Neural-network predictions for materials that may not exist

MnTiF6 [R-3], at 300 K | ML-r²SCAN+U | median mean free path of heat-carrying phonons 6 nm
Ba₇N₆Sn [Cmc2₁, no. 36], T/K = 300 | ML-r2SCAN meta-GGA | median mean free path of heat-carrying phonons 7 nm